Approximate values from a learned model for possibly hypothetical materials (not first-principles results).

compound	space group	theory	remark	result
SnRh$_2$LaSb	P4/nmm, No. 129	ML-r2SCAN meta-GGA	-	bulk modulus 123 GPa
TiN (001)/BaWO$_4$ (101) (scheelite structure)	-	ML-r2SCAN+rVV10	this method failed a lab check	work of separation 0.60 J/m²
Sn$_2$CsBr$_5$	P-42m, No. 111	ML-r2SCAN and r2SCAN+rVV10	-	electronic permittivity 4.78
monolayer WSe2 on Au(110)	-	ML-r2SCAN+rVV10	-	unrelaxed work of separation 0.75 J/m²
Pd$_2$RuCo$_3$(1 0 -1) surface	P2$_1$/m, No. 11	ML-RPBE	-	adsorption energy of O by RPBE 0.23 eV
ZrN/Ge (111) Schottky contact	-	ML-r2SCAN meta-GGA	-	interface energy 1.51 J/m²
CrScO$_3$	Cmcm, No. 63	ML-r2SCAN+U	-	shear modulus 113 GPa
Be4GaTm	Pbam	ML-r2SCAN meta-GGA	-	energy of formation -0.30 eV/atom